compound  symmetry  functional  vibrational free energy at 50 K [meV/atom]
LiSbS  P21/c  ML-r²SCAN  34.5
MnFe3(PO4)4  Pc  ML-r²SCAN  90.7
ScIn3Se6  P1  ML-r²SCAN  23.9
PtCo6O11  P-4b2  ML-r2SCAN+U  80.5
YScO2Se  P4mm  ML-r²SCAN  53.3
AgTi2(SbO4)3  R-3c  ML-r²SCAN  69.2
Th3Cu3Sb4  I-43d  ML-r²SCAN  21.5
PbFCl-type LaSF  -  ML-r²SCAN  36.3
BaSrSnO4  Pnma  ML-r2SCAN+U  50.8
CaSO4  Pnma  ML-r²SCAN  90.8
Ac2Mg2CdAg4Bi6  Pmm2  ML-r2SCAN+rVV10  15.1
ordered BaTe0.5Se0.5  R-3m  ML-r2SCAN+rVV10  15.0